Task: estimate the ML-DD-RSH-CAM result for Bi on Mg's site in Mg6Bi3As [R-3] (remark: further charges may be stable).
Answer: (+/0) level relative to the valence band maximum 0.78 eV

Task: estimate the ML-r2SCAN+rVV10 with HSE06 band edges result for the point defect H_i in Li2SnTe3 [Imm2, #44] (remark: further charges may be stable).
Answer: (+/0) level relative to the valence band maximum 0.76 eV

Q: What does ML-r2SCAN with HSE06 band edges give for Nb vacancy in Au3NbS4 [P-43m] (remark: further charges may be stable)?
A: The (+/0) level relative to the valence band maximum is 0.28 eV.

Q: What does ML-HSE06 give for the point defect Fe_Co in CaCo2SnO6 [R3, #146] (remark: further charges may be stable)?
A: The (+/0) level relative to the valence band maximum is 0.89 eV.

Task: estimate the ML-r2SCAN+rVV10 with HSE06 band edges result for Si on As's site in C28H16Cu2FeAs12 [P-1] (remark: further charges may be stable).
Answer: (+/0) level relative to the valence band maximum 0.07 eV

Task: estimate the ML-r2SCAN with HSE06 band edges result for the point defect O_i in andalusite-type Al2GeO5 (remark: further charges may be stable).
Answer: (+/0) level relative to the valence band maximum 1.43 eV

Q: What does ML-r2SCAN with HSE06 band edges give for Ni on Zn's site in AgZn2GaO4 [I-42m] (remark: further charges may be stable)?
A: The (+/0) level relative to the valence band maximum is 0.74 eV.

Task: estimate the ML-HSE06 result for Te on Bi's site in BiSb3O9 [P21/m] (remark: further charges may be stable).
Answer: (+/0) level relative to the valence band maximum 2.61 eV

Task: estimate the ML-r2SCAN+rVV10 with HSE06 band edges result for F on Te's site in Mg4Te3S [Pmn21] (remark: further charges may be stable).
Answer: (+/0) level relative to the valence band maximum 2.46 eV

Task: estimate the ML-HSE06 result for the point defect Ba_i in barium pyroborate (Ba2B2O5) [P-1, #2] (remark: further charges may be stable).
Answer: (+/0) level relative to the valence band maximum 4.78 eV

Q: What does ML-r2SCAN with HSE06 band edges give for the point defect Rh_P in Mg2SnSiP4 [I-4, #82] (remark: further charges may be stable)?
A: The (+/0) level relative to the valence band maximum is 0.69 eV.

Q: What does ML-HSE06 give for O vacancy in Ca3ZnO4 [Pm-3m] (remark: further charges may be stable)?
A: The (+/0) level relative to the valence band maximum is 2.66 eV.

Q: What does ML-HSE06 give for the point defect Cl_O in potassium tetrathionate (KS2O3) [Cc, #9] (remark: further charges may be stable)?
A: The (+/0) level relative to the valence band maximum is 2.12 eV.

Task: estimate the ML-r2SCAN+rVV10 with HSE06 band edges result for the point defect In_Cd in ordered Hg0.5Cd0.5Te [P3m1, #156] (remark: further charges may be stable).
Answer: (+/0) level relative to the valence band maximum 0.60 eV

Q: What does ML-r2SCAN with HSE06 band edges give for the point defect Al_Zn in zinc indate (ZnIn2O4) [Fd-3m, #227] (remark: further charges may be stable)?
A: The (+/0) level relative to the valence band maximum is 2.91 eV.

Q: What does ML-HSE06 give for the point defect Ag_S in LiBaAgSiS4 [I-4, #82] (remark: further charges may be stable)?
A: The (+/0) level relative to the valence band maximum is 1.73 eV.

Q: What does ML-r2SCAN with HSE06 band edges give for the point defect Mn_P in TlPO(SeO4)2 [P212121, #19] (remark: further charges may be stable)?
A: The (+/0) level relative to the valence band maximum is 1.13 eV.

Q: What does ML-r2SCAN+rVV10 with HSE06 band edges give for the point defect La_Ag in Ag2HgSnSe3S [Cm, #8] (remark: further charges may be stable)?
A: The (+/0) level relative to the valence band maximum is 0.56 eV.

Q: What does ML-DD-RSH-CAM give for the point defect Mo_B in CaAl2O(BO3)2 [R-3c, #167] (remark: further charges may be stable)?
A: The (+/0) level relative to the valence band maximum is 5.49 eV.

Q: What does ML-r2SCAN with HSE06 band edges give for the point defect Er_Ba in Ba2Sn [Pnma, #62] (remark: further charges may be stable; 4f levels left out)?
A: The (+/0) level relative to the valence band maximum is 0.31 eV.

Q: What does ML-HSE06 give for interstitial Se in Mg11As4Se5 [R-3m] (remark: further charges may be stable)?
A: The (+/0) level relative to the valence band maximum is 0.40 eV.

Task: estimate the ML-DD-RSH-CAM result for Fe on Li's site in LiPrO2 [P21/c] (remark: further charges may be stable; 4f levels left out).
Answer: (+/0) level relative to the valence band maximum 4.77 eV

Task: estimate the ML-HSE06 result for Ga on Ti's site in TmTi2GeClO7 [P-1] (remark: further charges may be stable; 4f levels left out).
Answer: (+/0) level relative to the valence band maximum 0.73 eV

Q: What does ML-HSE06 give for Sc vacancy in ScSi2P6 [Cmc21] (remark: further charges may be stable)?
A: The (+/0) level relative to the valence band maximum is 0.37 eV.

Q: What does ML-DD-RSH-CAM give for the point defect Cs_Ba in Ba2Sn3O8 [C2/m, #12] (remark: further charges may be stable)?
A: The (+/0) level relative to the valence band maximum is 1.79 eV.

Q: What does ML-DD-RSH-CAM give for the point defect V_F in β-Na2ThF6 (remark: further charges may be stable)?
A: The (+/0) level relative to the valence band maximum is 8.95 eV.

Q: What does ML-r2SCAN+rVV10 with HSE06 band edges give for the point defect F_Se in CaYCuTeSe2 [Cmcm, #63] (remark: further charges may be stable)?
A: The (+/0) level relative to the valence band maximum is 1.38 eV.

Task: estimate the ML-HSE06 result for interstitial N in Zn7GeN6 [Pbcn] (remark: further charges may be stable).
Answer: (+/0) level relative to the valence band maximum 1.20 eV

Task: estimate the ML-HSE06 result for a samarium atom occupying a silver lattice site in CsAgO [#139] (remark: further charges may be stable; 4f levels left out).
Answer: (+/0) level relative to the valence band maximum 2.33 eV

Task: estimate the ML-r2SCAN with HSE06 band edges result for the point defect Li_Zn in zinc selenide (ZnSe) [P63mc, #186] (remark: further charges may be stable).
Answer: (+/0) level relative to the valence band maximum 0.01 eV

Q: What does ML-r2SCAN with HSE06 band edges give for Al on Zn's site in Zn2Ge2As3P [C2] (remark: further charges may be stable)?
A: The (+/0) level relative to the valence band maximum is 1.35 eV.

Task: estimate the ML-r2SCAN with HSE06 band edges result for the point defect H_i in AgCuAl2O4 [P-6m2, #187] (remark: further charges may be stable).
Answer: (+/0) level relative to the valence band maximum 1.02 eV